# Predictions of a model fitted to DFT for real and hypothetical materials

Ag2Rh3 in Fdd2, no. 43 by ML-r2SCAN meta-GGA => interband ε2 averaged over 800–2500 nm 75.7
MoSr2C2 in P42/mnm, no. 136 by ML-r2SCAN meta-GGA => interband ε2 averaged over 800–2500 nm 17.7
Zn8Pd3Ca in P3m1, no. 156 by ML-r2SCAN meta-GGA => interband ε2 averaged over 800–2500 nm 54.5
La3Ba5Sb6 in P21, no. 4 by ML-r2SCAN+rVV10 => interband ε2 averaged over 800–2500 nm 3.3
Sn4Pd3Ni in P4/mmm, no. 123 by ML-r2SCAN meta-GGA => interband ε2 averaged over 800–2500 nm 32.0
Pd2Ni2Ga8SrO3 in P63/mmc, no. 194 by ML-r2SCAN meta-GGA => interband ε2 averaged over 800–2500 nm 28.6
PdRh3GeB in Cmcm by ML-r2SCAN meta-GGA => interband ε2 averaged over 800–2500 nm 38.9
Co20Hf6P13 in P-6, no. 174 by ML-r2SCAN meta-GGA => interband ε2 averaged over 800–2500 nm 30.2
BaGa8Si12Ni45 in Cmmm, no. 65 by ML-r2SCAN meta-GGA => interband ε2 averaged over 800–2500 nm 49.4
Mn5SbC2 in I4/mcm, no. 140 by ML-r2SCAN meta-GGA => interband ε2 averaged over 800–2500 nm 38.4
Zn3Cu4Ni in C2/m, no. 12 by ML-r2SCAN meta-GGA => interband ε2 averaged over 800–2500 nm 31.5
CoHfAs in P-62m, no. 189 by ML-r2SCAN meta-GGA => interband ε2 averaged over 800–2500 nm 26.6
CuNiSr2Si4 in Amm2, no. 38 by ML-r2SCAN meta-GGA => interband ε2 averaged over 800–2500 nm 23.1
Ni2DySi2 in I4/mmm, no. 139 by ML-r2SCAN meta-GGA => interband ε2 averaged over 800–2500 nm 27.0
MgHfIrPt in F-43m by ML-r2SCAN meta-GGA => interband ε2 averaged over 800–2500 nm 32.8
GaCu2Pd6 in C2/m, no. 12 by ML-r2SCAN meta-GGA => interband ε2 averaged over 800–2500 nm 51.8
BaCaAlZn5Ir7 in P-1 by ML-r2SCAN meta-GGA => interband ε2 averaged over 800–2500 nm 38.8
K2RbSi17 in Fd-3m, no. 227 by ML-r2SCAN meta-GGA => interband ε2 averaged over 800–2500 nm 12.7
PdAuCa2 in P4/mmm, no. 123 by ML-r2SCAN meta-GGA => interband ε2 averaged over 800–2500 nm 20.4
ZrZn in P4/nmm by ML-r2SCAN meta-GGA => interband ε2 averaged over 800–2500 nm 29.9
Sn2Ga4RhSr2 in I4/mmm, no. 139 by ML-r2SCAN meta-GGA => interband ε2 averaged over 800–2500 nm 33.7
Zr3Rh2PdZnIn2 in Amm2 by ML-r2SCAN meta-GGA => interband ε2 averaged over 800–2500 nm 30.9
Ga2Zn4La3 in C2/m, no. 12 by ML-r2SCAN meta-GGA => interband ε2 averaged over 800–2500 nm 35.9
Pb3Sr2La3 in P-62m, no. 189 by ML-r2SCAN meta-GGA => interband ε2 averaged over 800–2500 nm 19.2
Ga3CuSc2 in Fmmm, no. 69 by ML-r2SCAN meta-GGA => interband ε2 averaged over 800–2500 nm 23.7
AuAg4Co4MgBa8 in R32, no. 155 by ML-r2SCAN meta-GGA => interband ε2 averaged over 800–2500 nm 28.2
Y6As3TeSe2 in C2/m, no. 12 by ML-r2SCAN+rVV10 => interband ε2 averaged over 800–2500 nm 4.9
ZnRh3Tb2 in R-3m, no. 166 by ML-r2SCAN meta-GGA => interband ε2 averaged over 800–2500 nm 37.5
PtBi6Zr in P4/mmm, no. 123 by ML-r2SCAN meta-GGA => interband ε2 averaged over 800–2500 nm 57.2
Cu7Co in P41212, no. 92 by ML-r2SCAN meta-GGA => interband ε2 averaged over 800–2500 nm 50.3
YRhPt2 in I4/mmm by ML-r2SCAN meta-GGA => interband ε2 averaged over 800–2500 nm 40.8
TiW5Re2 in R-3m by ML-r2SCAN meta-GGA => interband ε2 averaged over 800–2500 nm 46.0